Q: What does ML-r2SCANh give for RaPb3Ti4O12 (P-43m)?
A: The electronic dielectric constant is 6.4.

Q: What does ML-HSE give for PaCoSn (F-43m, #216)?
A: The electronic dielectric constant is 24.

Q: What does ML-B3LYP give for ordered BeTe0.25S0.75 (P-43m, #215)?
A: The electronic dielectric constant is 5.3.

Q: What does ML-HSE06, on the structure from r2SCAN+U give for La9Be3SnGe3Se2O21 (P63, #173)?
A: The electronic dielectric constant is 4.5.

Q: What does ML-r2SCANh give for Y9HgTaMo5O32 (P2, #3)?
A: The electronic dielectric constant is 4.5.

Q: What does ML-r2SCAN+U and HSE06 give for Cu3V2O8 (R-3m, #166)?
A: The electronic dielectric constant is 4.7.

Task: estimate the ML-r2SCAN+U and HSE06 result for Yb2CoO4 (I4/mmm, #139).
Answer: electronic dielectric constant 4.6

Task: estimate the ML-HSE result for Zr2NbO5N (P21/c, #14).
Answer: electronic dielectric constant 5.7

Q: What does ML-r²SCAN give for Li3VO4 (Pmn21)?
A: The electronic dielectric constant is 3.1.

Task: estimate the ML-r²SCAN result for Ca6HoSc(BO3)6 (R-3, #148).
Answer: electronic dielectric constant 3.1

Task: estimate the ML-r²SCAN result for HfCoSb (F-43m, #216).
Answer: electronic dielectric constant 16

Task: estimate the ML-HSE result for ZnNpO4 (Pmc21, #26).
Answer: electronic dielectric constant 4.5

Task: estimate the ML-r²SCAN result for Ca5V3O12Br (P-1).
Answer: electronic dielectric constant 3.4

Task: estimate the ML-HSE06, on the structure from r2SCAN+U result for MnCrP2O7 (Cc, #9).
Answer: optical dielectric constant ε∞ calculated with HSE06 3.0

Task: estimate the ML-r²SCAN result for NaSr2CaTaO6 (P-1, #2).
Answer: electronic dielectric constant 3.6

Task: estimate the ML-r²SCAN result for LaMgO3 (R3).
Answer: electronic dielectric constant 4.2